Estimates, from a fitted model

Example 2.3. In0.01Ag0.99As has an ML-estimated Vickers hardness of 3.13 GPa.
The ML-estimated Vickers hardness H_V characteristic of BiPt2 is 2.8 GPa.
Hf2.65Ni2Sn0.35 — ML-estimated Vickers hardness: 13.1 GPa